Estimates, from a fitted model

Columns: ML-estimated Debye temperature [kelvin]; ML-estimated room-temperature thermal conductivity [W/(cm K)]
VCoC2, 710 0.258
BMoP (Ima2), 670 0.299
Co2O (Pn-3m), 340 0.174
Ni5Au, 360 0.95
O7Pr2Ti2 (Fd-3m), 520 0.0186
lutetium(III) selenide, 220 0.0308
ScMn4Ge2, 410 0.055
CeSi6Sn6, 290 0.183